At the ML-HSE06 level, a (010) slab of Sr$_2$ZrSe$_4$ (Pbam) (from the bulk band edges) shows an IP of 5.3 eV.
At the ML-r2SCAN level, a (101) slab of Er(SeO$_3$)Cl (Pnma) (from the bulk band edges) (remark: 4f levels left out) shows an IP of 8.1 eV.
At the ML-HSE06 level, a (010) slab of Tl$_2$VO(P$_2$O$_7$) (P2$_1$/c) (from the bulk band edges) shows an IP of 6.8 eV.
At the ML-HSE06 level, a (10$\bar{1}$1) slab of NiMo$_2$PtO$_8$ (R$\bar{3}$) (from the bulk band edges) shows an IP of 7.7 eV.
According to ML-r2SCAN, a (0001) slab of CaZnSnF$_6$ (P312) (from the bulk band edges) has an IP of 6.2 eV.
According to ML-r2SCAN+U, the (11-1) surface of TaAsO4 (P21/c) (from the bulk band edges) has an IP of 7.6 eV.
At the ML-HSE06 level, a (01$\bar{1}$2) slab of Bi$_2$ZnPdO$_6$ (R3) (from the bulk band edges) shows an IP of 5.9 eV.
According to ML-r2SCAN+rVV10, a (1$\bar{1}$0) slab of SnSiS$_3$ (P1) (from the bulk band edges) has an IP of 5.8 eV.
According to ML-r2SCAN, a (110) slab of MgInAlO$_4$ (Cmcm) (from the bulk band edges) has an IP of 6.2 eV.
According to ML-r2SCAN, the (010) surface of Y2Se2S (C2/m) (from the bulk band edges) has an IP of 5.4 eV.
At the ML-r2SCAN level, a (112) slab of ScVO$_4$ (scandium vanadate) (Cmcm) (from the bulk band edges) shows an IP of 8.1 eV.
At the ML-HSE06 level, a (10$\bar{2}$) slab of Cs$_4$TiFe$_6$O$_{13}$ (Pm) (from the bulk band edges) shows an IP of 5.6 eV.
At the ML-r2SCAN+U level, a (150) slab of VPS$_4$ (Cmcm) (from the bulk band edges) shows an IP of 6.0 eV.
According to ML-r2SCAN, a (001) slab of Sr$_2$CdPd$_3$O$_6$ (Fmmm) (from the bulk band edges) has an IP of 2.7 eV.
According to ML-r2SCAN+rVV10, a (10$\bar{2}$) slab of C$_{10}$H$_{15}$NO$_3$ (P2$_1$) (from the bulk band edges) has an IP of 5.6 eV.
According to ML-HSE06, a (010) slab of ZnGaON (Pca2$_1$) (from the bulk band edges) has an IP of 6.4 eV.
At the ML-HSE06 level, a (110) slab of Sc$_2$TeO$_6$ (scandium tellurate) (P4$_2$/mnm) (from the bulk band edges) shows an IP of 8.8 eV.
At the ML-r2SCAN+rVV10 level, a (11$\bar{1}$) slab of Tl$_2$Fe$_6$Se$_9$S$_3$ (C2/c) (from the bulk band edges) shows an IP of 5.6 eV.
At the ML-r2SCAN+rVV10 level, a (100) slab of PdS$_6$Br$_2$ (P$\bar{1}$) (from the bulk band edges) shows an IP of 6.0 eV.
According to ML-r2SCAN, a (011) slab of LaGaWO$_6$ (P2$_1$/c) (from the bulk band edges) has an IP of 7.0 eV.
At the ML-r2SCAN+U level, a (12$\bar{1}$) slab of BaMgNiF$_7$ (P2$_1$/c) (from the bulk band edges) shows an IP of 8.4 eV.
According to ML-HSE06, a (100) slab of Lu$_4$O$_5$ (Pbca) (from the bulk band edges) has an IP of 3.4 eV.
At the ML-HSE06 level, a (110) slab of Bi$_2$WO$_7$ (Cc) (from the bulk band edges) shows an IP of 6.9 eV.
At the ML-HSE06 level, a (010) slab of Na(H$_3$VO$_4$)(HSeO$_4$) (P2$_1$/c) (from the bulk band edges) shows an IP of 8.6 eV.